# Approximate values from a learned model for possibly hypothetical materials (not calculations)

non-crystalline Ga–Sb–Se (10 at.% Ga, 24 at.% Sb and 66 at.% Se) | ML-r2SCAN+rVV10 (remark: a learned potential made the glass) | mass per unit volume: 5.0 g cm⁻³
non-crystalline Ge–Sb–Te–S (26 at.% Ge, 33 at.% Sb, 8 at.% Te and 33 at.% S) | ML-r2SCAN+rVV10 (remark: a learned potential made the glass) | mass per unit volume: 4.7 g cm⁻³